A fitted model's guesses for real and hypothetical materials (not first-principles results).

[ML-r2SCAN meta-GGA] Al2O3/crystalline Ti3HfN4 interface (remark: a learned potential made the glass; this method failed a lab check): EWF = 3.3 eV
[ML-r2SCAN meta-GGA] Pt5Sn3 in P4/mmm, neutral vacancy on the platinum sublattice, Pt-rich conditions: defect formation enthalpy ΔH_f = 0.2 eV